Estimates, from a fitted model

# ML-estimated band gap [electronvolts]; ML-estimated melting temperature [K]; ML-estimated formation enthalpy [eV/atom]
In2W5O16: 3.08 1265 -2.05
Bi2CoNdO6: 1.55 1438 -1.91
Ga0.24PIn0.76 (P63mc, No. 186): 1.67 1317 -0.39
C8H12FeS4: 2.79 423 -0.03
NbAg3S4: 2.44 1146 -0.52
BaSe0.43O0.57 (F-43m, No. 216): 3.21 1862 -2.66
LiTiAg3S4 (P-43m, No. 215): 2.08 1119 -0.79
NiO0.86F0.14: 3.78 1989 -1.34
BaAl2SiS6: 4.05 1398 -1.50
H4P2AsO4: 5.54 428 -1.21
ordered Mg0.5Cd0.5O: 3.57 2091 -2.18
Rb2PdS10: 1.83 661 -0.51
Zr0.23Ti0.77S3: 1.16 1293 -1.33
Lu0.4Yb0.6VO4: 3.66 2067 -3.15
AgRb2TaSi4: 1.23 1163 -0.12
Pb4Ge3S9Cl2: 2.30 986 -0.61